Surrogate-model predictions

When Li (110) bonded to NbN (110) (rock salt type) is calculated with surrogate r2SCAN+rVV10 (remark: this method has passed no lab check, and failed one on pairs that react), the interfacial cleavage energy is 2.5 J m⁻². We ran surrogate r2SCAN+rVV10 on ZrGe2 (021) [Cmcm]/CsAgO (110) [I4/m] (remark: this method failed a lab check: work of separation) and found that its work of separation (WoS) is 0.6 J m⁻². When Al (001) bonded to BeO (11−20) (wurtzite type) is calculated with surrogate r2SCAN+rVV10 (remark: this method failed a lab check: a work of adhesion's change between two substrates), the interfacial cleavage energy is 0.4 J m⁻². We ran surrogate r2SCAN+rVV10 on Ag3Sn (100) [Pmmn]/TiSi2 (010) [Cmcm] and found that its work of separation (WoS) is 2.2 J m⁻². When Rh (111) bonded to WC-terminated W2C (110) (ζ-Fe2N type) is calculated with surrogate r2SCAN+rVV10 (remark: this method has passed no lab check, and failed one on pairs that react), the interfacial cleavage energy is 4.8 J m⁻². We ran surrogate r2SCAN+rVV10 on Mg (0001) bonded to AlF3 (10−10) (rhombohedral trifluoride type) (remark: this method failed a lab check: a work of adhesion's change between two substrates) and found that its interfacial cleavage energy is 0.7 J m⁻². When FePt (001) [P4/mmm]/CaGa4O7 (110) [C2/c] is calculated with surrogate r2SCAN+rVV10 (remark: this method failed a lab check: work of separation), the work of separation (WoS) is 2 J m⁻². When YRh2 (111) [Fd-3m]/AlTi4N3 (0001) [P6_3/mmc] is calculated with surrogate r2SCAN+rVV10, the work of separation (WoS) is 3.8 J m⁻². When Ir (111) bonded to Nb2C (01−12) (anti-CdI2 type) is calculated with surrogate r2SCAN+rVV10 (remark: this method has passed no lab check, and failed one on pairs that react), the interfacial cleavage energy is 4.5 J m⁻². When P-3m1 PtSe2(0001) on Pm-3m Sc3InN(110) is calculated with surrogate r2SCAN+rVV10, the work of separation (WoS) is 1.8 J m⁻². When Cmcm VB(010) on Pnma BaI2(100) is calculated with surrogate r2SCAN+rVV10 (remark: this method failed a lab check: work of separation), the work of separation (WoS) is 0.9 J m⁻². We ran surrogate r2SCAN+rVV10 on ErMg (100) [Pm-3m]/K (110) [Im-3m] and found that its work of separation (WoS) is 0.7 J m⁻². When NbIr3 (111) [Pm-3m]/CoPt (100) [P4/mmm] is calculated with surrogate r2SCAN+rVV10, the work of separation (WoS) is 4.4 J m⁻². When PaN (100) [Fm-3m]/Ni3Si (111) [Pm-3m] is calculated with surrogate r2SCAN+rVV10, the work of separation (WoS) is 3.1 J m⁻². We ran surrogate r2SCAN+rVV10 on P63/mmc YCuO2(10-10) on I-42d CuAlS2(101) and found that its work of separation (WoS) is 0.8 J m⁻². When P41212 Ti5Si4(101) on P6222 NbSi2(10-10) is calculated with surrogate r2SCAN+rVV10, the work of separation (WoS) is 3.5 J m⁻². When Fe2B (101) [I4/mcm]/ZnGeN2 (100) [Pna2_1] is calculated with surrogate r2SCAN+rVV10 (remark: this method failed a lab check: work of separation), the work of separation (WoS) is 2.6 J m⁻². We ran surrogate r2SCAN+rVV10 on I4/mcm W2B(001) on P4/mmm FePt(001) and found that its work of separation (WoS) is 6.6 J m⁻². When In (110) [I4/mmm]/GeS (001) [Pnma] is calculated with surrogate r2SCAN+rVV10 (remark: this method failed a lab check: work of separation), the work of separation (WoS) is 0.5 J m⁻². When Pm-3m TbHg(100) on Fm-3m ZrN(100) is calculated with surrogate r2SCAN+rVV10, the work of separation (WoS) is 2.3 J m⁻². When I4/mcm Mo5Si3(100) on R-3m B(01-12) is calculated with surrogate r2SCAN+rVV10 (remark: this method failed a lab check: work of separation), the work of separation (WoS) is 4.1 J m⁻². We ran surrogate r2SCAN+rVV10 on Ta3Al2C (110) [P4_132]/Ga2AsP (112) [P-4m2] [zincblende (110)] (remark: this method failed a lab check: work of separation) and found that its work of separation (WoS) is 2.3 J m⁻². When ZrTe (11-20) [P-6m2]/YSi2 (001) [I4_1/amd] is calculated with surrogate r2SCAN+rVV10, the work of separation (WoS) is 1.5 J m⁻². When ZrS2 (0001) [P-3m1]/PtS (110) [P4_2/mmc] is calculated with surrogate r2SCAN+rVV10, the work of separation (WoS) is 0.6 J m⁻².